{"formula": "amorphous Co90Sc10", "xc": "ML-r2SCAN meta-GGA", "remark": "a learned potential made the glass; the modulus is about 15% above a fully relaxed glass's", "Young modulus [GPa]": 140}
{"formula": "non-crystalline Ni-Si-Ta (30 at.% Si and 9 at.% Ta, balance Ni)", "xc": "ML-r2SCAN meta-GGA", "remark": "a learned potential made the glass; the modulus is about 15% above a fully relaxed glass's", "Young modulus [GPa]": 150}
{"formula": "Al-Hf-La-O glass (cation ratio Al:Hf:La = 83:12:5)", "xc": "ML-r2SCAN+rVV10", "remark": "a learned potential made the glass", "Young modulus [GPa]": 149}
{"formula": "Si-Ti glass (36 at.% Ti, balance Si, density 3.468 g/cm³)", "xc": "ML-r2SCAN+rVV10", "remark": "a learned potential made the glass", "Young modulus [GPa]": 253}
{"formula": "C:H glass (44 at.% H, density 2.467 g/cm³)", "xc": "ML-r2SCAN+rVV10", "remark": "a learned potential made the glass", "Young modulus [GPa]": 395}
{"formula": "Ni-P-H glass (26 at.% P and 9 at.% H, balance Ni, density 2.656 g/cm³)", "xc": "ML-r2SCAN+rVV10", "remark": "a learned potential made the glass", "Young modulus [GPa]": 169}
{"formula": "Ti-Sc-O glass (cation ratio Ti:Sc = 79:21)", "xc": "ML-r2SCAN+rVV10", "remark": "a learned potential made the glass", "Young modulus [GPa]": 127}
{"formula": "Si-Zn-Ta-Ga-O glass (cation ratio Si:Zn:Ta:Ga = 58:20:16:6)", "xc": "ML-r2SCAN+rVV10", "remark": "a learned potential made the glass", "Young modulus [GPa]": 67}
{"formula": "non-crystalline Ca-Zr-Cu (23 at.% Zr and 5 at.% Cu, balance Ca)", "xc": "ML-r2SCAN meta-GGA", "remark": "a learned potential made the glass; the modulus is about 15% above a fully relaxed glass's", "Young modulus [GPa]": 21.0}
{"formula": "amorphous Ga30Ge10Te60", "xc": "ML-r2SCAN+rVV10", "remark": "a learned potential made the glass", "Young modulus [GPa]": 27.9}
{"formula": "amorphous Ge58Ag35Sn7 oxide", "xc": "ML-r2SCAN+rVV10", "remark": "a learned potential made the glass", "Young modulus [GPa]": 62}
{"formula": "Hf-Lu-La-O glass (cation ratio Hf:Lu:La = 73:20:7)", "xc": "ML-r2SCAN+rVV10", "remark": "a learned potential made the glass", "Young modulus [GPa]": 136}
{"formula": "Y-Ta-Ti-O glass (cation ratio Y:Ta:Ti = 78:18:4)", "xc": "ML-r2SCAN+rVV10", "remark": "a learned potential made the glass", "Young modulus [GPa]": 114}
{"formula": "non-crystalline In-Nb (48 at.% Nb, balance In)", "xc": "ML-r2SCAN+rVV10", "remark": "a learned potential made the glass", "Young modulus [GPa]": 81}
{"formula": "non-crystalline Fe-B-Zr (23 at.% B and 14 at.% Zr, balance Fe)", "xc": "ML-r2SCAN meta-GGA", "remark": "a learned potential made the glass; the modulus is about 15% above a fully relaxed glass's", "Young modulus [GPa]": 157}
{"formula": "Se-Sn-In glass (14 at.% Sn and 9 at.% In, balance Se)", "xc": "ML-r2SCAN+rVV10", "remark": "a learned potential made the glass", "Young modulus [GPa]": 19.5}